These calculated values have been blurred a little, so none is exact

According to approximate HSE06, the B_Si-N_O pair in zircon-type HfSiO4 has a E(-1/-2) − E_VBM of 3.59 eV.
According to approximate HSE06, Ga on Zn's site next to a vacancy of O in wurtzite ZnO (space group P63mc) has a +3/+1 ionization level above the VBM of 1.59 eV.
According to approximate HSE06, S on O's site next to Si on Ga's site in β-Ga2O3 (space group C2/m) has a (+3/+1) level measured from the valence band maximum of 1.19 eV.
At the approximate HSE06 level, substitutional F on the O sublattice next to In on the Hf site in monoclinic HfO2 shows a +1/0 thermodynamic level (from VBM) of 0.55 eV.
According to approximate HSE06, a nearest-neighbor pair of Si replacing a Ga atom and Se substituting for As in zinc-blende GaAs (space group F-43m) has a E(+2/0) − E_VBM of 1.22 eV.
At the approximate HSE06 level, a complex of an O atom occupying a N site and Sc at an Al site in wurtzite AlN (space group P63mc) shows a transition level above valence band (0/-1) of 5.11 eV.
At the approximate HSE06 level, the carbon vacancy in 4H-SiC shows a +2/+1 level relative to the VBM of 1.77 eV.
According to approximate HSE06, a complex of an Al_Si substitution and Ge substituting for Si in α-quartz SiO2 (space group P3221) has a transition level above valence band (0/-1) of 1.53 eV.
At the approximate HSE06 level, a vacancy on the Y sublattice paired with Ca on the Y sublattice at nearest-neighbour distance in C-type Y2O3 (remark: the host may rearrange around Ca_Y–v_Y(0); the host may rearrange around Ca_Y–v_Y(-1)) shows a (0/-1) level measured from the valence band maximum of 1.16 eV.
At the approximate HSE06 level, the W_Hf-Y_Hf pair in Hf0.5Zr0.5O2 in hafnia's polar orthorhombic form, with Hf and Zr in alternate (001) planes shows an energy of the -1/-2 transition above the valence band top of 4.4 eV.
At the approximate HSE06 level, Al on Sc's site in bixbyite Sc2O3 shows a transition level above valence band (0/-1) of 5.79 eV.
At the approximate HSE06 level, N vacancy in sinoite (Si2N2O) (remark: v_N can rearrange into a lower defect; at or just beyond a band edge in HSE06) shows a thermodynamic -2/-3 level above the valence band of 6.33 eV.
At the approximate HSE06 level, the Si-on-Al substitution as a nearest neighbour of substitutional C on the Al site in alpha-Al2O3 (remark: C_Al–Si_Al(-3) has rearranged away from the named sites; the host may rearrange around C_Al–Si_Al(-3); C_Al–Si_Al(-4) can rearrange into a lower defect; C_Al–Si_Al(-4) has rearranged away from the named sites; the host may rearrange around C_Al–Si_Al(-4); C_Al–Si_Al(-4) may not be converged) shows a thermodynamic charge transition level (-3/-4) from the valence band of 6.71 eV.
According to approximate HSE06, the Al_Mg-H_i complex in B1 MgO has a +2/0 level relative to the VBM of 4.45 eV.
According to approximate HSE06, an Ag atom occupying a Zn site next to Na on the Zn site in cubic ZnS has a ε(-1/-2) referenced to the valence band edge of 1.13 eV.
According to approximate HSE06, the P_N-H_i pair in wurtzite GaN has a transition level for +1/-1 relative to the VBM of 2.2 eV.
At the approximate HSE06 level, Zn on Si's site next to interstitial C in c-Si (remark: Zn_Si–C_i(+1) can rearrange into a lower defect; Zn_Si–C_i(+1) has rearranged away from the named sites; the host may rearrange around Zn_Si–C_i(+1); Zn_Si–C_i(0) can rearrange into a lower defect; Zn_Si–C_i(0) has rearranged away from the named sites; the host may rearrange around Zn_Si–C_i(0); Zn_Si–C_i can rearrange into a lower defect) shows a transition level above valence band (+1/0) of 0.53 eV.
According to approximate HSE06, the Al_Sn-In_Sn complex in cassiterite (SnO2) has a ε(-1/-2) − E_V of 1.35 eV.
According to approximate HSE06, C on S's site next to P on S's site in molybdenite (MoS2) (space group P63/mmc) (remark: C_S–P_S(-2) has its parts in two layers; C_S–P_S(-3) has its parts in two layers; at or just beyond a band edge in HSE06) has a (-2/-3) level measured from the valence band maximum of 0.95 eV.